Predictions of a model fitted to DFT for real and hypothetical materials:

compound; space group; system; functional; remark; result
Sr2ScTaO6; P21/c; -; ML-r2SCAN; -; ε(0) 32.1
As4La2PdRh3; No. 115; -; ML-r2SCAN; -; Drude plasma frequency 3.61 eV
CdF2(110)/TbHg(111); -; -; ML-r2SCAN+rVV10; this method failed a lab check; work of separation W_sep 3.35 J m⁻²
O in the Ni matrix (T = 550 K); -; -; ML-r2SCAN; -; Gibbs free energy of grain boundary segregation -1.32 eV
N6SZr6; No. 160; -; ML-r2SCAN; -; bulk modulus 217 GPa
Cs6CaCl8; Iba2; -; ML-r2SCAN+rVV10; -; CBM effective mass 0.47 m₀
O3W; No. 62; Ta_{W}; ML-r2SCAN+rVV10 with HSE06 band edges; further charges may be stable; (−/0) level relative to the valence band maximum 0.91 eV
La2S2Se2Zn; No. 122; -; ML-HSE06; -; predicted band gap 2.21 eV
bilayer TiSeO3; -; -; ML-r2SCAN+rVV10; this method failed a lab check; ideal work of separation 0.371 J m⁻²
amorphous In16Sn64S14Sb6; -; -; ML-r2SCAN+rVV10; a learned potential made the glass; density 5.87 g/cm^3
AgFeO2; No. 166; Ag and Fe on each other's sites, charge: 0; ML-r2SCAN; -; formation energy of a pair of neighbouring anti-site defects 3.50 eV
Ac3O6Sn; No. 146; -; ML-r2SCAN+U; -; bulk modulus 99 GPa
GaLaN; No. 63; -; ML-r2SCAN; -; predicted band gap 0.00 eV
Br2Cs; No. 52; -; ML-HSE06; -; ε_inf 3.21
Ag2P2Rb; No. 15; -; ML-r2SCAN, from the Fermi surface; -; average Drude plasma frequency 2.54 eV
Ag2AlS4V; No. 82; at 300 K; ML-r2SCAN+rVV10; -; isotopically pure lattice thermal conductivity 0.91 W/(m·K)
Ga3Pd2; No. 8; -; ML-r2SCAN; -; E_form -0.51 eV/atom
AsSe4Y; No. 2; -; ML-r2SCAN+rVV10; -; shear modulus G 11.5 GPa
Ca10InTi8TaSi10O50; P-1; -; ML-r2SCAN; -; CBM effective mass 2.9 m₀
Bi2PdSr6; No. 189; -; ML-r2SCAN+rVV10; -; E_form -0.74 eV/atom
Ge2O7Sr3; No. 11; -; ML-r2SCAN; -; mh* 6.7 m₀
BaCuHo2O5; No. 62; -; ML-r2SCAN; -; CBM effective mass 15.2 m₀
I3NaO8; No. 81; O_{i}; ML-HSE06; further charges may be stable; (0/+) level relative to the valence band maximum 1.50 eV
Cd0.5625Hg0.4375S/In0.125Al0.875As0.875P0.125 interface on a (001) InAs0.625P0.375 substrate; -; -; ML-HSE06 with spin–orbit coupling; this method failed a lab check; electron barrier from Hg0.4375Cd0.5625S into In0.125Al0.875As0.875P0.125 1.02 eV